Learned estimates of DFT results

- La2PdSiO6 (space group C2/c), (1 0 0) surface plane: ML-DFT-r2SCAN surface formation energy 0.90 J/m²
- sodium strontium cerium telluride Na2SrCeTe4 (space group P2/m): ML-r2SCAN+rVV10 valence-band hole effective mass 1.33 m0
- Ca8AlRh2Cl (space group P-1): ML-DFT-r2SCAN bulk modulus B 29.9 GPa
- amorphous Hf0.67Mg0.28Al0.05OxNy (N/(N+O) = 0.27): ML-r2SCAN with HSE06's shift (remark: a learned potential made the glass; this method failed a lab check) predicted Tauc gap 3.89 eV
- strontium nickel oxide Sr3NiO4 (space group P42/m), temperature: 300: ML-r2SCAN+rVV10 mean κ_lat at 300 K with no phonon–isotope scattering (r2SCAN phonon BTE) 6.0 W/mK
- yttrium silver tin telluride YAg4Sn3Te8 (space group R-3m): ML-DFT-HSE06 predicted energy gap 0.00 eV
- ZrGe2(010) [Cmcm]/AlF3(01-12) [R-3c]: ML-r2SCAN+rVV10 (remark: this method failed a lab check) work of separation (WoS) 0.88 J/m²
- monolayer WS2 supported on Cu(100): ML-r2SCAN+rVV10 rigid work of separation 0.95 J/m²